ML estimates for materials that may not exist (not first-principles results).

Within ML-DFT (r2SCAN), Y3Ag2Ir2Pd4Au (P4/mmm) is found to have a Poisson coefficient of 0.330.

Within ML-DFT (r2SCAN), Yb$_{5}$Si$_{3}$ (P6$_{3}$/mcm) is found to have a Poisson coefficient of 0.203.

Within ML-DFT (r2SCAN), LiZn(CO$_{3}$)(OH) (Pmn2$_{1}$) is found to have a Poisson coefficient of 0.355.

CrSn$_{3}$N$_{4}$ (I$\bar{4}$2m) was studied in ML-DFT (r2SCAN), where its Poisson coefficient equals 0.342.